Calculated results with some random noise added

Q: What does approximate hybrid DFT (HSE06) give for the gold–germanium complex (Au_{Si}–Ge_{Si}) in Si?
A: The (+/0) thermodynamic transition level above the valence band edge is -0.4 eV.

Task: estimate the approximate hybrid DFT (HSE06) result for the nitrogen–hydrogen complex (N_{O}–Hᵢ) in ferroelectric orthorhombic HfO₂ (remark: the host may rearrange around N_O–H_i(+6); N_O–H_i(+6) may not be converged).
Answer: (6+/4+) thermodynamic transition level above the valence band edge 1.61 eV